Approximate values from a learned model.

With ML-r2SCAN, we obtain for Sc3Co (Pm-3m) a C11 of 109 GPa. With ML-r2SCAN, we obtain for La3NiSi3 (No. 99) a C11 of 119 GPa. With ML-r2SCAN, we obtain for Pt3InO8 (No. 186) a C11 of 262 GPa. With ML-r2SCAN, we obtain for Ca2NiZn3Ga4 (No. 115) a C11 of 111 GPa. Calculations on La2RuRh3Si4 (No. 115) with ML-r2SCAN yield a C11 of 272 GPa. Calculations on CdPbF6 (R-3) with ML-r2SCAN yield a C11 of 23 GPa. With ML-r2SCAN, we obtain for Ca2MnPd3Rh4 (No. 115) a C11 of 180 GPa. Calculations on CaMg34In30CoAu12 (No. 139) with ML-r2SCAN yield a C11 of 86 GPa. Calculations on Zr3TeO8 (No. 4) with ML-r2SCAN yield a C11 of 208 GPa. Calculations on SrMn12Al10Sn4Rh2 (No. 8) with ML-r2SCAN yield a C11 of 153 GPa. Calculations on BaLu2S4 (No. 62) with ML-r2SCAN+rVV10 yield a C11 of 115 GPa. With ML-r2SCAN, we obtain for YCo11Al (No. 12) a C11 of 270 GPa. Calculations on SrMg6Ge2 (P4/mmm) with ML-r2SCAN yield a C11 of 92 GPa. Calculations on CaMgSi2 (Cmcm) with ML-r2SCAN yield a C11 of 116 GPa. With ML-r2SCAN, we obtain for Ca4AlZn6In6Ga3 (No. 123) a C11 of 92 GPa. Calculations on LaYSe2F2 (I-4c2) with ML-r2SCAN yield a C11 of 153 GPa.